Formula  Symmetry  System  Functional  Result
Nb3 Sc1 Zr4  Cm  -  ML-r2SCAN  net moment 0.001 μB per atom
Ag1 Nb1 Pd4  Pmmm  -  ML-r2SCAN  Poisson ratio 0.338
La1 O8 P2 Ti1  C2  temp. 300 K  ML-r2SCAN+U  four phonon percent of heat carrying phonons scattering 10.4
Mn3(PO4)2(OH)2  R3m  -  ML-HSE06  birefringence 0.051